Output of a DFT surrogate for real and hypothetical materials (not simulated directly)

With ML-DFT (r2SCAN), we obtain for rhombohedral Li₃Al₂ in R3̄m, rhombohedral an interband ε2 (3 eV) of 17.3.
With ML-DFT (r2SCAN), we obtain for tetragonal CaLa₃Mg₂In₃Cu₃ in P4/nmm, tetragonal an interband ε2 (3 eV) of 9.8.
With ML-DFT (r2SCAN), we obtain for MgCu5Sn7 in Imm2 an interband ε2 (3 eV) of 11.3.
Calculations on orthorhombic Ba₂Pd₂Bi in Immm, orthorhombic with ML-r²SCAN+rVV10 yield an interband ε2 (3 eV) of 10.0.
With ML-DFT (r2SCAN), we obtain for orthorhombic La₆Au₅In in Immm, orthorhombic an interband ε2 (3 eV) of 5.69.
Calculations on cubic Y₁₂Pd₆Bi in Im3̄, cubic with ML-DFT (r2SCAN) yield an interband ε2 (3 eV) of 10.4.
With ML-DFT (r2SCAN), we obtain for tetragonal LaYAg₂ in P4/mmm, tetragonal an interband ε2 (3 eV) of 7.09.
With ML-DFT (r2SCAN), we obtain for tetragonal UCuSb₂ in P4/nmm, tetragonal an interband ε2 (3 eV) of 15.2.
With ML-DFT (r2SCAN), we obtain for triclinic Ni₃RuPt in P1̄, triclinic an interband ε2 (3 eV) of 15.4.
Calculations on YCoGa3 in I-4m2 with ML-DFT (r2SCAN) yield an interband ε2 (3 eV) of 15.4.
With ML-DFT (r2SCAN), we obtain for tetragonal RuIrCu in P4/nmm, tetragonal an interband ε2 (3 eV) of 20.5.
Calculations on cubic Fe₄Ru₇CuSn₄ in P4̄3m, cubic with ML-DFT (r2SCAN) yield an interband ε2 (3 eV) of 18.1.
With ML-DFT (r2SCAN), we obtain for tetragonal La₂NiP₈Au in P4/mmm, tetragonal an interband ε2 (3 eV) of 13.4.
Calculations on cubic Ag₂ZrSr in Fm3̄m, cubic with ML-DFT (r2SCAN) yield an interband ε2 (3 eV) of 7.76.
With ML-DFT (r2SCAN), we obtain for orthorhombic Ac₃Al₃RhO₉ in Amm2, orthorhombic an interband ε2 (3 eV) of 1.18.
Calculations on orthorhombic MnZn₂Si₂SbRu₂ in Amm2, orthorhombic with ML-DFT (r2SCAN) yield an interband ε2 (3 eV) of 17.6.
Calculations on tetragonal Zr₅PtZn₄ in P4/mmm, tetragonal with ML-DFT (r2SCAN) yield an interband ε2 (3 eV) of 12.9.
Calculations on orthorhombic IrPdCd in Pnma, orthorhombic with ML-DFT (r2SCAN) yield an interband ε2 (3 eV) of 13.4.
With ML-DFT (r2SCAN), we obtain for Mg7Rh2Ru2 in Imm2 an interband ε2 (3 eV) of 12.2.
Calculations on Ca14ZrSc11Cu28Si21 in P-4m2 with ML-DFT (r2SCAN) yield an interband ε2 (3 eV) of 11.4.
Calculations on orthorhombic BaHf₂Al₆Ge₆Os₂ in Immm, orthorhombic with ML-DFT (r2SCAN) yield an interband ε2 (3 eV) of 21.0.
Calculations on orthorhombic Sc₂₀Al₆Ge₉Pt₅ in Imm2, orthorhombic with ML-DFT (r2SCAN) yield an interband ε2 (3 eV) of 12.9.
Calculations on Re6C2Bi3 in I-4 with ML-r²SCAN+rVV10 yield an interband ε2 (3 eV) of 20.0.
Calculations on Zn2Tc5BeB2 in P4/mbm with ML-DFT (r2SCAN) yield an interband ε2 (3 eV) of 14.6.